6H-SiC(0001)–ZrZn2 interface / ML-r²SCAN / interface energy 0.99 J m-2
Ni(111)/Li3PO4(010) (lithiophosphate structure) stack / ML-r2SCAN+rVV10 with HSE06 band edges / Schottky barrier to the conduction band 4.32 eV
orthorhombic PtV2O6 in Fmmm, T = 300 K / ML-r²SCAN / isotope-pure lattice thermal conductivity (LTC) 13.8 W/(m K)
fcc Cu, dilute Sn impurity / ML-r²SCAN / heat of solution with respect to the pure elemental solute 0.53 eV
Be3PdTe4 in P-4m2, N on Te's site, in the growth that favours it most / ML-r2SCAN with HSE06 band edges (remark: further charges may be stable) / midgap formation energy 2.51 eV
Zn8Fe24S31 in R-3c / ML-r²SCAN / ε∞ 10.3
hexagonal GaN(10-10)/trigonal BeF2(10-10) heterojunction / ML-r2SCAN+rVV10 with HSE06 band edges / barrier height for holes going from the film to the substrate 4.61 eV
monoclinic Y5O4(SeO3)2I3 in C2/m / ML-HSE / ε∞ 3.99
cubic Zr6Ru7Mg16 in Fm-3m / ML-r²SCAN / ΔHf -0.17 eV per atom
amorphous Sm0.6Sc0.4O1.5 on 4H-SiC / ML-r2SCAN with hybrid band edges (remark: a learned potential made the glass; this method failed a lab check; 4f levels left out) / barrier height for electrons going from the semiconductor to the insulator 0.06 eV
triclinic La2PrCuPO8 in P-1 / ML-r2SCAN and HSE06 / total (electronic + ionic) dielectric constant 15.1
trigonal Mn6Sc2S9 in P-31m / ML-r2SCANh / estimated electronic band gap 2.26 eV
monoclinic LiPt4O8 in C2/m / ML-HSE / estimated electronic band gap 0.75 eV
Na(110) on SnO2-ended BaSnO3(001) (cubic perovskite structure) / ML-r2SCAN+rVV10 with HSE06 band edges / Schottky barrier to the conduction band -0.74 eV
LaGe on diamond(001) / ML-r²SCAN / interface energy 3.64 J m-2
ScCu2Ga on c-BN(110) / ML-r2SCAN with HSE06 band edges (remark: this method failed a lab check) / Schottky barrier to the conduction band 2.82 eV
tetragonal Ca2Hf3Ga5Pd12 in I4mm / ML-r²SCAN / bulk modulus B 127 GPa
cubic Zn6Ni9Ge5Mo4Pd6(331) in F-43m / ML-r²SCAN / vacuum work function 4.63 eV
hexagonal Rb3MnH6 in P63/mcm / ML-r²SCAN / ΔHf -0.18 eV per atom
amorphous Ca0.6Si0.4O1.4/GaP / ML-r2SCAN with hybrid band edges (remark: a learned potential made the glass; this method failed a lab check) / barrier height for electrons going from the semiconductor to the insulator 1.90 eV
ZnS in P63mc, Li on Zn's site / ML-HSE (remark: further charges may be stable) / trap level Et − Ev (0/-1) 0.20 eV
SrGeSn in Pnma, neutral Sn vacancy, Sn-rich / ML-r²SCAN / E_f 0.94 eV
BaTbScZn2Ga6 in P4/mmm, Ba and Zn on each other's sites, charge: 0 / ML-r²SCAN / antisite pair formation energy (nearby sites) 3.05 eV
InAs(001)–ScAu interface / ML-r2SCAN with HSE06 band edges (remark: this method failed a lab check) / Schottky barrier to the conduction band -0.60 eV
monoclinic Sc5Mn(113) in C2/m / ML-r²SCAN / vacuum work function 3.51 eV
Ni2B on β-Ga2O3(001) / ML-r2SCAN with HSE06 band edges (remark: this method failed a lab check) / Schottky barrier to the conduction band 0.57 eV
In(101)/CaTiO3(100) (orthorhombic perovskite structure) stack / ML-r2SCAN+rVV10 (remark: this method failed a lab check) / work of separation (WoS) 0.60 J m-2
orthorhombic P2O5 in C2221 / ML-r2SCAN+U (remark: without LO-TO splitting) / highest Γ-point phonon frequency 1392 1/cm
CoAl(110) on Re-ended ReB2(0001) (rhenium diboride structure) / ML-r2SCAN+rVV10 (remark: this method failed a lab check) / work of separation (WoS) 4.78 J m-2
Ta8W in I4/mmm / ML-r2SCAN+rVV10, quasi-harmonic to first order / direction-averaged linear expansion coefficient αL(300 K) computed with the r2SCAN functional 6.0 10⁻⁶/K
hexagonal Be2P(11-21) in P-62m / ML-r²SCAN / surface energy σ 0.36 J m-2
trigonal MgSnWO6 in P-31c / ML-r2SCAN+U (remark: without LO-TO splitting) / highest Γ-point phonon frequency 807 1/cm